Approximate values from a learned model for real and hypothetical materials:

Calculations on K2Nb3O11Ta (P2_1/c) with ML-r²SCAN yield an electron effective mass m* of 1.91 m0. Calculations on Br6K5Rb (C2/m) with ML-r²SCAN+rVV10 yield an electron effective mass m* of 0.37 m0. Calculations on Ca5OSSb2 (Cm) with ML-r²SCAN+rVV10 yield an electron effective mass m* of 0.56 m0. Calculations on Br3ClGd2H2 (P3m1) with ML-r²SCAN+rVV10 yield an electron effective mass m* of 19.0 m0. Calculations on RbMgAlP2 (P21/c) with ML-r²SCAN yield an electron effective mass m* of 0.47 m0. Calculations on GeAs4Te6O (P-3m1) with ML-r²SCAN+rVV10 yield an electron effective mass m* of 0.187 m0. Calculations on CaFSbZn (P4/nmm) with ML-r²SCAN yield an electron effective mass m* of 0.242 m0. Calculations on AlInS2Se2Zn (Imma) with ML-r²SCAN+rVV10 yield an electron effective mass m* of 0.252 m0. With ML-r²SCAN, without spin-orbit coupling, over all directions, we obtain for TiSO (I222) an electron effective mass m* of 0.99 m0. With ML-r²SCAN+rVV10, we obtain for Cd4Mg3S8Zn (C2) an electron effective mass m* of 0.232 m0. Calculations on Mg3O8Sr2Zn3 (C222_1) with ML-r²SCAN+U yield an electron effective mass m* of 0.36 m0. Calculations on F2O4PbS (P2_1/c) with ML-r²SCAN+rVV10 yield an electron effective mass m* of 0.74 m0. With ML-r²SCAN+rVV10, we obtain for BGe9H12IO5 (P-1) an electron effective mass m* of 1.33 m0. Calculations on GeTeMoBr2Cl (P1) with ML-r²SCAN yield an electron effective mass m* of 0.97 m0. With ML-r²SCAN+rVV10, we obtain for Ga2InKSe4 (P2/m) an electron effective mass m* of 0.37 m0. Calculations on AlCu2GaS4 (I-4) with ML-r²SCAN yield an electron effective mass m* of 0.253 m0. Calculations on K2O6SiTe (R3) with ML-r²SCAN+rVV10 yield an electron effective mass m* of 0.62 m0. With ML-r²SCAN, we obtain for O6Sc2W (P321) an electron effective mass m* of 2.44 m0. Calculations on C8H10N4Se2 (C2/c) with ML-r²SCAN+rVV10 yield an electron effective mass m* of 2.9 m0. Calculations on C6H16I2N2Pt (C2/c) with ML-r²SCAN+rVV10 yield an electron effective mass m* of 1.87 m0. Calculations on BBrF4Sr (Pmn2_1) with ML-r²SCAN yield an electron effective mass m* of 0.50 m0. Calculations on Ba2EuCl7 (P21/c) with ML-r²SCAN+rVV10 yield an electron effective mass m* of 17.5 m0. Calculations on C24H22Cl6N6O4Zn (C2) with ML-r²SCAN+rVV10 yield an electron effective mass m* of 8.0 m0. With ML-r²SCAN, we obtain for CuO10Si2SrTi2 (Cc) an electron effective mass m* of 12.6 m0.